Compound & Symmetry & Theory & Hole mass (along c) [m_e] \\
\hline
KNa2AgBr4 & Cmcm & ML-r2SCAN+rVV10 & 2.5 \\
SrSe₂ & Cmcm & ML-r2SCAN+rVV10 & 0.7 \\